{"formula": "orthorhombic AsAuS", "sg": "Pca2_1", "xc": "ML-r²SCAN+rVV10", "hole mass [m_e]": 0.5}
{"formula": "Ga2ScN3", "sg": "P4/m", "xc": "ML-DFT (r2SCAN)", "hole mass [m_e]": 1.3}
{"formula": "trigonal ordered CaTe0.8S0.2", "sg": "P3m1", "xc": "ML-r²SCAN+rVV10", "hole mass [m_e]": 1.1}
{"formula": "orthorhombic Ca2H8Th", "sg": "Immm", "xc": "ML-DFT (r2SCAN)", "hole mass [m_e]": 0.6}
{"formula": "triclinic Br8Cs2K2Li3Na", "sg": "P1", "xc": "ML-r²SCAN+rVV10", "hole mass [m_e]": 4}
{"formula": "monoclinic BBrH16O2Te13", "sg": "C2/c", "xc": "ML-r²SCAN+rVV10", "hole mass [m_e]": 1.5}
{"formula": "monoclinic Li4O8VY3", "sg": "C2", "xc": "ML-r²SCAN+U", "hole mass [m_e]": 20}
{"formula": "orthorhombic Li4LuO6Ta", "sg": "Imm2", "xc": "ML-DFT (r2SCAN)", "hole mass [m_e]": 2.0}
{"formula": "monoclinic C2HCsN8", "sg": "Pc", "xc": "ML-r²SCAN+rVV10", "hole mass [m_e]": 16}
{"formula": "tetragonal Ba2MoO5", "sg": "I4mm", "xc": "ML-DFT (r2SCAN)", "hole mass [m_e]": 4}
{"formula": "orthorhombic Au2F8Mg", "sg": "I222", "xc": "ML-DFT (r2SCAN)", "hole mass [m_e]": 7}
{"formula": "hexagonal Cs4KNaSb2", "sg": "P-6m2", "xc": "ML-r²SCAN+rVV10", "hole mass [m_e]": 2.8}
{"formula": "monoclinic Cs3NaO8Se2", "sg": "C2/c", "xc": "ML-DFT (r2SCAN)", "hole mass [m_e]": 15}
{"formula": "rhombohedral BaS4Sn3", "sg": "R-3m", "xc": "ML-r²SCAN+rVV10", "hole mass [m_e]": 0.23}
{"formula": "monoclinic Br6CoKP", "sg": "C2", "xc": "ML-r²SCAN+U+rVV10", "hole mass [m_e]": 5}
{"formula": "monoclinic potassium tin tribromide (KSnBr3)", "sg": "C2/c", "xc": "ML-r²SCAN+rVV10", "hole mass [m_e]": 0.9}